monoclinic MgIBr [No. 12] / ML-r2SCAN+rVV10 / m_h 1.27 mₑ
orthorhombic yttrium diselenide (YSe2) [No. 71] / ML-r2SCAN+rVV10 / m_h 0.55 mₑ
triclinic Bi15AlZr8O40 [No. 1] / ML-DFT (r2SCAN) / m_h 3.3 mₑ
monoclinic Cs2Sr2ZrV4O15 [No. 10] / ML-DFT (r2SCAN) / m_h 8.2 mₑ